Estimates, from a fitted model

# ML-estimated total thermal conductivity [W/(m K)]; ML-estimated Debye temperature [K]
B2O6SrTi, 4.98 539
SSbTi, 2.88 366
CoH2S2, 4.32 283
TaBiS4, 1.36 198
Pb0.94Sn0.06S, 1.46 196
PTe5, 2.48 130
Ga2P2Sr, 5.9 360
AgF3Sr, 1.19 267